Machine-learning estimates, not calculations

Formula  Case  Theory  Remark  Result
β-Ga2O3  vacancy left by a missing O atom directly beside one Na atom in place of a host Ga atom  ML-predicted HSE06  -  binding energy (positive if they attract) (Na_Ga(0) + v_O(+2) → Na_Ga–v_O(+2)) 1.23 eV
silicon  Pt occupying one Si site immediately neighbouring Cr occupying one Si site  ML-estimated HSE06  shallow levels aren't counted  ε(+1/0) referenced to the valence band edge 0.49 eV